These calculated values have been blurred a little, so none is exact.

Next is Mo on a CdSe (000-1) substrate (remark: this method failed a lab check: a barrier's change between two contacts on one III–V crystal; this method failed a lab check: a barrier's change between two nitrides or other such compounds on Si or Ge), where approximate r2SCAN with HSE06 band edges puts the n-type Schottky barrier at 0.42 eV.
At the approximate r2SCAN with HSE06 band edges level, the n-type Schottky barrier for VPt3 on ZnO(10-10) (remark: this method failed its lab check) is -0.3 eV.
For VNi2 on a Ge (100) substrate (remark: this method failed its lab check), we find the approximate r2SCAN with HSE06 band edges n-type Schottky barrier to be 0.48 eV.
Result for the CaAg (111)/Mg2PN3 (100) contact (remark: this method failed a lab check: a barrier's change between two metals on one substrate), approximate r2SCAN+rVV10 with HSE06 band edges level, n-type Schottky barrier: 1.95 eV.
This section concerns a film of CuZn (110) on polar orthorhombic hafnia-type ZrO2 (100), whose n-type Schottky barrier in approximate r2SCAN+rVV10 with HSE06 band edges is 1.37 eV.
If approximate r2SCAN+rVV10 with HSE06 band edges is used for the Al (111)/ScPO4 (110) contact (remark: this method failed a lab check: a barrier's change between two metals on one substrate), the resulting n-type Schottky barrier is 1.49 eV.
Property: n-type Schottky barrier; system: ZrSi on a Si (111) substrate, with interfacial Be (remark: this method failed its lab check); approximate r2SCAN with HSE06 band edges value: 0.19 eV.
